Values estimated by a neural network for real and hypothetical materials (not first-principles results)

When BiAgO₂ in P6₃/mmc is calculated with ML-HSE, the predicted energy band gap is 1.84 eV. When La2Sn2O7 in C2/m is calculated with ML-HSE, the predicted energy band gap is 4.50 eV.